Properties predicted by machine learning for materials that may not exist (not simulated directly)

crystal; symmetry; system; theory; remark; result
ZrGe₇O₁₆; Immm; -; ML-DFT-HSE06; -; ε_inf 3.96
Ge channel with an a-Ti₀.₉Nb₀.₁O₂.₀₅ dielectric; -; -; ML-r2SCAN with hybrid band edges; "a learned potential made the glass; this method failed a lab check"; CBM of the insulator relative to the semiconductor 1.07 eV
barium silver telluride BaAg₆Te₄; Cm; -; ML-DFT-HSE06; -; estimated electronic band gap 0.70 eV
cesium gold antimonide Cs₄AuSb; P2/m; -; ML-DFT-HSE06; -; estimated electronic band gap 0.90 eV
tetragonal ZrO₂(001) covered by monoclinic AlGa₃N₄(010) [wurtzite (11-20)], fit 2; -; -; ML-r2SCAN+rVV10 with HSE06 band edges; -; VBM of the film relative to the substrate 1.95 eV
rock-salt KI(110)/trigonal Se(10-10) interface; -; -; ML-r2SCAN+rVV10; this method failed a lab check; work of separation W_sep 0.20 J/m2
Ca₁₂SiSn₃MoO₂₆; P-1; -; ML-DFT-HSE06; -; static k value 17.8
strontium copper thorium sulfide Sr₂Cu₂ThS₅; C2/m; neutral S vacancy defect (VS), under sulfur-rich conditions; ML-DFT-r2SCAN; -; energy of formation 3.71 eV